{"formula": "Na29HoMg4S20", "sg": "Fdd2, orthorhombic", "case": "(010) facet", "xc": "ML-r2SCAN+rVV10", "remark": "4f levels left out", "ionization potential [eV]": 4.00}
{"formula": "Mg2(PbLi2O2N)(BO3)", "sg": "C2, monoclinic", "case": "(100) facet", "xc": "ML-r2SCAN+rVV10", "ionization potential [eV]": 5.13}
{"formula": "YLaO3", "sg": "C2/c, monoclinic", "case": "(010) facet", "xc": "ML-r²SCAN", "ionization potential [eV]": 4.53}
{"formula": "K7La2Y8Er2AgO30", "sg": "P-1, triclinic", "case": "(01-1) facet", "xc": "ML-r²SCAN", "remark": "4f levels left out", "ionization potential [eV]": 4.30}